Within ML-r2SCAN meta-GGA, manganese in rhodium at 700 K is found to have a Gibbs energy of GB segregation of -0.13 eV.